Q: What does ML-r²SCAN give for amorphous Ta51Ge49 oxide (remark: a learned potential made the glass)?
A: The static dielectric constant is 11.

Q: What does ML-r²SCAN give for Al$_{0.58}$P$_{0.42}$O$_{1.4}$N$_{0.35}$ glass (remark: a learned potential made the glass)?
A: The static dielectric constant is 6.8.

Task: estimate the ML-r²SCAN result for SiO$_2$–Al$_2$O$_3$–CaO glass (80 mol% SiO$_2$, 11.1 mol% Al$_2$O$_3$, 8.9 mol% CaO) (remark: a learned potential made the glass).
Answer: static dielectric constant 5.0

Task: estimate the ML-r²SCAN result for SiO$_2$–Ta$_2$O$_5$–HfO$_2$ glass (67.9 mol% SiO$_2$, 23.5 mol% Ta$_2$O$_5$, 8.6 mol% HfO$_2$) (remark: a learned potential made the glass).
Answer: static dielectric constant 8

Q: What does ML-r²SCAN give for ZrO$_2$-Bi$_2$O$_3$ glass (molar ratio 86.4:13.6) (remark: a learned potential made the glass)?
A: The static dielectric constant is 25.

Task: estimate the ML-r²SCAN result for Si$_{0.67}$Al$_{0.33}$O$_{0.36}$N$_{0.98}$ glass (remark: a learned potential made the glass).
Answer: static dielectric constant 9

Q: What does ML-r²SCAN give for amorphous P39Mg29Si16Ca16 oxynitride with 15% N (remark: a learned potential made the glass)?
A: The static dielectric constant is 8.

Q: What does ML-r²SCAN give for As$_{51}$Si$_{22}$Te$_{16}$Se$_{11}$ glass (remark: a learned potential made the glass)?
A: The static dielectric constant is 13.

Task: estimate the ML-r²SCAN result for amorphous Ta55B45 oxide (remark: a learned potential made the glass).
Answer: static dielectric constant 12

Task: estimate the ML-r²SCAN result for BaO–SiO$_2$ glass (63 mol% BaO, 37 mol% SiO$_2$) (remark: a learned potential made the glass).
Answer: static dielectric constant 13

Q: What does ML-r²SCAN give for La$_2$O$_3$–Y$_2$O$_3$–ZrO$_2$ glass (30.5 mol% La$_2$O$_3$, 25.8 mol% Y$_2$O$_3$, 43.8 mol% ZrO$_2$) (remark: a learned potential made the glass)?
A: The static dielectric constant is 23.

Task: estimate the ML-r²SCAN result for SiO$_2$–B$_2$O$_3$–GeO$_2$ glass (74.2 mol% SiO$_2$, 12.4 mol% B$_2$O$_3$, 13.5 mol% GeO$_2$) (remark: a learned potential made the glass).
Answer: static dielectric constant 3.9